Rough figures, taken from calculations and perturbed at random.

Here the conduction band offset ΔEc (positive if lower in Al0.3125Ga0.6875N) for an AlGaN (Al content 31.25%)/GaN heterostructure, pseudomorphic on AlN(0001) is given by approximate HSE06+SOC as about -0.29 eV.
Evaluating the 3D migration barrier for diffusion of tantalum-site indium via tantalum vacancies in rock-salt tantalum carbide (Fm-3m, #225) with approximate DFT (r2SCAN) gives about 5.3 eV.
Modelling a-Ti0.50Si0.50/Si contact sample 4 with interstitial In in the film (site 2, neighbors: 1 Ti, 6 Si) with approximate r2SCAN (VASP, relaxed, spin orbit: False), one finds that the bulk-to-site segregation energy is about -0.6 eV.
For an interstitial hydrogen atom at the interface of In0.25Ga0.75N grown on (0001)-oriented GaN (2.85×10¹⁴ per cm²), the energy change on moving from the main interface site to an interstitial site in the interface at the approximate hybrid DFT (HSE06) level of theory is about 0.0 eV.
Entry for an InSe/WS2 van der Waals heterostructure: approximate r2SCAN+rVV10 with HSE06 band edges conduction band offset ΔEc (positive if lower in WS2) = -0.3 eV.
With the approximate hybrid DFT (HSE06) functional, the energy to transfer the dopant from the In0.5Al0.5P interior to the interface for Si in place of Al, Ga or In at the interface of In0.5Al0.5P on In0.5Ga0.5P(001) (1.55×10¹⁴ per cm²) works out to about -0.16 eV.
We report the approximate hybrid DFT (HSE06) double donor level (2+/1+) below Ec for a beryllium divacancy (VBe–VBe) in bromellite (beryllium oxide) (remark: v_Be–v_Be(+2) can rearrange into a lower defect; v_Be–v_Be(+1) can rearrange into a lower defect; the host may rearrange around v_Be–v_Be(+1); v_Be–v_Be can rearrange into a lower defect) as 9.63 eV.
For Mg_Ge or Mg_Si at the Si0.5Ge0.5/Ge(001) heterointerface (1.55×10¹⁴ per cm²) (remark: the alloy is an ordered stand-in), the energy to transfer the dopant from the Si0.5Ge0.5 interior to the interface at the approximate hybrid DFT (HSE06) level of theory is about -0.38 eV.
For F as an interstitial at the interface of In0.25Ga0.75As on GaAs(001) (1.56×10¹⁴ per cm²), the energy to transfer the dopant from the In0.25Ga0.75As interior to the interface at the approximate hybrid DFT (HSE06) level of theory is -0.1 eV.
